Room-temperature ML-estimated Debye temperature Θ_D of VFe3MoRh3: 367 kelvins
Room-temperature ML-estimated enthalpy of formation ΔH_f of PtPd<sub>2</sub>: -0.04 eV/atom
Room-temperature ML-estimated electrical resistivity ρ of LaH<sub>0.95</sub>F<sub>0.95</sub>: 7.6 microhm-centimetres
Room-temperature ML-estimated fundamental band gap of Cu<sub>2</sub>RbTeO<sub>6</sub>: 1.76 eV
Room-temperature ML-estimated elastic constant C12 of NiCa<sub>2</sub>O<sub>2</sub>Cl<sub>2</sub>: 49.7 gigapascals
Room-temperature ML-estimated bulk modulus of Zn<sub>4</sub>Ta<sub>2</sub>O<sub>9</sub>: 150 gigapascals
Room-temperature ML-estimated fundamental band gap of Cs<sub>2</sub>LiBi<sub>0.06</sub>Sb<sub>0.94</sub>Br<sub>6</sub>: 2.37 eV
Room-temperature ML-estimated fundamental band gap of Li<sub>0.2</sub>Tl<sub>0.8</sub>S (space group I4/mcm): 1.39 eV